Estimates, from a fitted model

Thanks — so LiHg2 has an ML-estimated melting point of 626 K, right?
Thanks — so P4/nmm Ni₂As has an ML-estimated melting point of 1268 K, right?
Thanks — so P2₁/m SmTa₃O₉ has an ML-estimated melting point of 2308 K, right?